Estimates for ideal, clean interfaces

compound, functional, remark, result
Al(111)/N-terminated TaN(0001) (tungsten carbide structure) stack, ML-r²SCAN+rVV10, "this method has passed no lab check, and failed one on pairs that react", interface separation energy 4.3 J m⁻²
I4/mcm Ta5Ge3(101) on Fm-3m Ag(111), ML-r²SCAN+rVV10, -, work of separation per unit area 2.4 J m⁻²
Ti₂AlC(0001) (P6₃/mmc) on a TaSi₂(10-10) (P6₄22) substrate, ML-r²SCAN+rVV10, -, work of separation per unit area 4.1 J m⁻²
P21/m ZrTe3(10-1) on R3m NiS(02-21), ML-r²SCAN+rVV10, -, work of separation per unit area 0.7 J m⁻²
Pd(111) (Fm-3m) on a ZrMo₂(100) (Fd-3m) substrate, ML-r²SCAN+rVV10, -, work of separation per unit area 5 J m⁻²
HfO₂(111) (Fm-3m) on a Li₂CN₂(101) (I4/mmm) substrate, ML-r²SCAN+rVV10, -, work of separation per unit area 0.8 J m⁻²
TaGe₂(10-11) (P6₂22) on a TiAl₃(001) (I4/mmm) substrate, ML-r²SCAN+rVV10, -, work of separation per unit area 3.1 J m⁻²
LaPd₃(100) (Pm-3m) on a Hf₂Si(001) (I4/mcm) substrate, ML-r²SCAN+rVV10, -, work of separation per unit area 4.8 J m⁻²
TaSi₂(10-10) (P6₄22) on an AuZn(100) (Pm-3m) substrate, ML-r²SCAN+rVV10, -, work of separation per unit area 2.7 J m⁻²
RuAl(100) (Pm-3m) on a Ti₃AlN(111) (Pm-3m) substrate, ML-r²SCAN+rVV10, -, work of separation per unit area 5.9 J m⁻²
Sr₃SnO(100) (Pm-3m) on a ScAl₃(100) (Pm-3m) substrate, ML-r²SCAN+rVV10, -, work of separation per unit area 1.4 J m⁻²
P63/mmc MgMoN2(10-12) on P4mm BaTiO3(110), ML-r²SCAN+rVV10, -, work of separation per unit area 1.6 J m⁻²
TiC(100) (Fm-3m) on an IrF₃(10-14) (R-3c) substrate, ML-r²SCAN+rVV10, this method failed a lab check: work of separation, work of separation per unit area 2.3 J m⁻²
Ti₃B₄(001) (Immm) on a Nb₃Sn(110) (Pm-3n) substrate, ML-r²SCAN+rVV10, -, work of separation per unit area 4 J m⁻²
Y₃Ge₄(001) (Cmcm) on an Ir(111) (Fm-3m) substrate, ML-r²SCAN+rVV10, -, work of separation per unit area 3.7 J m⁻²
Cu(001)/B-terminated ReB₂(0001) (rhenium diboride type) stack, ML-r²SCAN+rVV10, "this method has passed no lab check, and failed one on pairs that react", interface separation energy 2.9 J m⁻²
Cd(0001) (P6₃/mmc) on a B₆O(0001) (R-3m) substrate, ML-r²SCAN+rVV10, this method failed a lab check: work of separation, work of separation per unit area 1.8 J m⁻²
HfB₂(0001) (P6/mmm) on an Al(111) (Fm-3m) substrate, ML-r²SCAN+rVV10, -, work of separation per unit area 3.6 J m⁻²
Fm-3m Ir(111) on Fm-3m ZrB12(110), ML-r²SCAN+rVV10, -, work of separation per unit area 5.8 J m⁻²
BeO(0001)B (P6₃mc) on an InSb(111)A (F-43m) substrate, ML-r²SCAN+rVV10, -, work of separation per unit area 0.7 J m⁻²
RuAl(100) (Pm-3m) on an YMg(100) (Pm-3m) substrate, ML-r²SCAN+rVV10, -, work of separation per unit area 4.3 J m⁻²
P21/m TaS3(10-1) on Pm-3m CoAl(110), ML-r²SCAN+rVV10, -, work of separation per unit area 1.2 J m⁻²
MoSi₂(110) (I4/mmm) on a Co(111) (Fm-3m) substrate, ML-r²SCAN+rVV10, -, work of separation per unit area 4.2 J m⁻²
Nb(110) (Im-3m) on a TeO₃(0001) (R-3c) substrate, ML-r²SCAN+rVV10, this method failed a lab check: work of separation, work of separation per unit area 6.8 J m⁻²
K₃P(10-10) (P6₃/mmc) on an InGaO₃(0001) (P6₃/mmc) substrate, ML-r²SCAN+rVV10, -, work of separation per unit area 1.5 J m⁻²
Lu(10-10) (P6₃/mmc) on a Ti(0001) (P6₃/mmc) substrate, ML-r²SCAN+rVV10, -, work of separation per unit area 3.4 J m⁻²
FeSi(100) (P2₁3) on a Ba₂CaWO₆(110) (I4/m) substrate, ML-r²SCAN+rVV10, -, work of separation per unit area 2.2 J m⁻²
I4/mcm Ta2Si(101) on Pm-3m NdHg(100), ML-r²SCAN+rVV10, -, work of separation per unit area 2.9 J m⁻²
Cr(110)/CoSi₂(110) (fluorite type) stack, ML-r²SCAN+rVV10, "this method has passed no lab check, and failed one on pairs that react", interface separation energy 4.1 J m⁻²
PdAs₂(111) (Pa-3) on a Sr(10-10) (P6₃/mmc) substrate, ML-r²SCAN+rVV10, -, work of separation per unit area 2.6 J m⁻²
ZnS(111)B (F-43m) on a BaMg₂As₂(0001) (P-3m1) substrate, ML-r²SCAN+rVV10, -, work of separation per unit area 1.1 J m⁻²
Ni(111) (Fm-3m) on an YSi₂(11-20) (P6/mmm) substrate, ML-r²SCAN+rVV10, -, work of separation per unit area 3.4 J m⁻²